Surrogate-model predictions

hexagonal YB2(11-20)/hexagonal Re(10-10) junction by surrogate r2SCAN+rVV10 => W_sep 3.97 J m⁻²
P-421m BaS3(001) on R-3m RbTmS2(0001) by surrogate r2SCAN+rVV10 => W_sep 0.34 J m⁻²
D03 Fe3Si(110)/orthorhombic LaInO3(100) junction by surrogate r2SCAN+rVV10 (remark: this method failed a lab check: work of separation) => W_sep 2.41 J m⁻²
hexagonal BeO(11-20)/cubic CsAu(110) junction by surrogate r2SCAN+rVV10 => W_sep 0.37 J m⁻²